Estimated by a model fitted to DFT

1. α-Al2O3 in R-3c, complex of La in place of one Al atom and a Cu_i interstitial: ML-estimated HSE06 (remark: shallow levels aren't counted) +1/-1 level, VBM-referenced 7.01 eV
2. 3C-SiC in F-43m, Ca_C-N_C pair: ML-HSE06 (remark: shallow levels aren't counted) position of the +2/+1 level above the VBM 0.49 eV
3. InGaZnO4 in P2/m, F in place of one O atom next to P at an In site, an ordered alloy: surrogate HSE06 (remark: shallow levels aren't counted) ε(+3/+1) referenced to the valence band edge 2.42 eV
4. silicon, O occupying one Si site and one As atom in place of a host Si atom on neighbouring sites: ML-HSE06 (remark: shallow levels aren't counted) E(+1/0) − E_VBM 0.71 eV